Formula  Space group  Case  Method  Remark  Donor level (+/0) above Ev [eV]
Sc2GeO4F2  Pnma, No. 62  S-for-F substitution  ML-DFT-HSE06  further charges may be stable  2.55
CaAlO(BO3)  Ccc2, No. 37  La-for-Ca substitution  ML-DFT-HSE06  further charges may be stable  6.00
Bi9P7Se3S18  P21/m, No. 11  native Bi interstitial  ML-r2SCAN+rVV10 with HSE06 band edges  further charges may be stable  1.68
AlP  F-43m, No. 216  S-for-P substitution  ML-r2SCAN with HSE06 band edges  further charges may be stable  2.28
MgAl3SiP5  P1, No. 1  native P interstitial  ML-r2SCAN with HSE06 band edges  further charges may be stable  1.17
K4FeSb3S8  P-1, No. 2  F-for-Fe substitution  ML-DFT-HSE06  further charges may be stable  0.66
V2O5  P42/m  interstitial O  ML-DFT-HSE06  further charges may be stable  1.83
Ni2Nb8O15  C2/c, No. 15  native O interstitial  ML-r2SCAN with HSE06 band edges  further charges may be stable  0.35
Mg2Sn2As3P  C2, No. 5  P vacancy defect  ML-r2SCAN with HSE06 band edges  further charges may be stable  0.61
Ba2Ge5N8  Pmn21, No. 31  N on the Ge site  ML-DD-RSH-CAM  further charges may be stable  1.72
ZrSnO4  I41/amd  F on O's site  ML-r2SCAN with HSE06 band edges  further charges may be stable  4.06
RhGeTe  Pbca, No. 61  Bi-for-Te substitution  ML-DFT-HSE06  further charges may be stable  0.04